Machine-learning estimates, not calculations

Within estimated HSE06, the first-neighbour pair formed by Zn on the Al sublattice and the Be-on-Al substitution in θ-Al2O3 (remark: shallow levels aren't counted) is found to have a thermodynamic -1/-2 level above the valence band of 1.82 eV.
The Cl_O-F_O pair in α-SnO (P4/nmm) was studied in ML-predicted HSE06, where its binding energy (positive if they attract) (Fermi level at the conduction band's bottom) equals -0.12 eV.
A Mn_i interstitial beside a Ga atom occupying an O site in beta-Ga2O3 (C2/m) was studied in estimated HSE06 (remark: shallow levels aren't counted), where its transition level above valence band (+4/+2) equals 1.87 eV.
The Ge_B-H_i pair in hexagonal BN was studied in ML-estimated HSE06, where its binding energy of the neutral pair equals 3.81 eV.
The first-neighbour pair formed by Si at a site normally held by O and the Ge_Si substitutional defect in alpha-quartz SiO2 was studied in ML-predicted HSE06, where its binding energy for Ge_Si(0) + Si_O(+1) → Ge_Si–Si_O(+1) equals 2.14 eV.
Within ML-predicted HSE06, As on C's site next to interstitial Cr in cubic diamond (C) is found to have a binding energy (positive if they attract) (As_C(+1) + Cr_i(0) → As_C–Cr_i(+1)) of 1.26 eV.
Zr on C's site next to interstitial C in 4H-SiC was studied in ML-HSE06, where its binding energy in the neutral charge state equals 1.41 eV.
Migration of interstitial P in GeO2 (P3121) (α-quartz, charge +3) was studied in ML-predicted HSE06, where its migration enthalpy equals 1.45 eV.